Surrogate-model predictions

Formula; Symmetry; Case; Theory; Result
h-BN; P63/mmc; Re on B's site next to interstitial Mn; ML-HSE06; binding energy (positive if they attract) (Fermi level at mid-gap) 1.58 eV
SiC; F-43m; In migration by the vacancy mechanism, 3C, on Si's site, paired with a vacancy of Si, charge +3; surrogate r2SCAN; migration barrier 6.02 eV
zinc-blende InP; -; complex formed by a zirconium dopant on an indium site and hydrogen in an interstitial position; ML-HSE06; binding energy (positive if they attract) (between neutral defects) 0.84 eV
C; Fd-3m; Be on C's site next to Be on C's site; surrogate HSE06; binding energy (positive if they attract) (Be_C(-1) + Be_C(0) → Be_C–Be_C(-1)) 3.39 eV
zinc-blende GaAs; F-43m; vacancy of As next to interstitial Cr; surrogate HSE06; binding energy (positive if they attract) (v_As(+1) + Cr_i(+1) → v_As–Cr_i(+2)) 0.87 eV
α-quartz SiO2; P3221; Sr on Si's site next to a vacancy of Si; ML-predicted HSE06; binding energy (positive if they attract) (Sr_Si(-2) + v_Si(-2) → Sr_Si–v_Si(-4)) 0.32 eV
baddeleyite (O2Zr); -; complex formed by a barium dopant on a zirconium site and a sulfur dopant on an oxygen site; ML-HSE06; binding energy (positive if they attract) (Ba_Zr(0) + S_O(+2) → Ba_Zr–S_O(+2)) 2.78 eV
zinc-blende SZn; F-43m; complex formed by a copper dopant on a zinc site and oxygen in an interstitial position; estimated HSE06; binding energy (positive if they attract) (Cu_Zn(0) + O_i(+1) → Cu_Zn–O_i(+1)) 0.54 eV
cubic GaSb; -; complex formed by a rhenium dopant on a gallium site and a titanium dopant on a gallium site; ML-estimated HSE06; binding energy (positive if they attract) (Re_Ga(0) + Ti_Ga(+1) → Re_Ga–Ti_Ga(+1)) 0.14 eV
wurtzite GaN; P63mc; Si on N's site next to interstitial Ni; ML-HSE06; binding energy (positive if they attract) (Si_N(-1) + Ni_i(0) → Si_N–Ni_i(-1)) 0.58 eV
wurtzite OZn; P63mc; complex formed by a nitrogen dopant on an oxygen site and a tellurium dopant on an oxygen site; estimated HSE06; binding energy (positive if they attract) (N_O(0) + Te_O(0) → N_O–Te_O(0)) 0.39 eV
wurtzite BeO; P63mc; germanium–vacancy pair moving on the beryllium sublattice, q = 0; estimated r2SCAN; migration barrier 2.37 eV
zinc-blende AsB; -; complex formed by copper in an interstitial position and copper in an interstitial position; ML-predicted HSE06; binding energy (positive if they attract) (Cu_i(+1) + Cu_i(+1) → Cu_i–Cu_i(+2)) -0.18 eV
fcc Ag; Fm-3m; copper–vacancy pair moving on the silver sublattice; estimated r2SCAN; migration barrier 0.61 eV
alpha-Al2O3; R-3c; complex formed by a silicon dopant on an aluminum site and copper in an interstitial position; estimated HSE06; binding energy (positive if they attract) (Fermi level at mid-gap) -0.18 eV
garnet Al5O12Y3; Ia-3d; interstitial carbon diffusion, q = -2; ML-r2SCAN; migration barrier 1.35 eV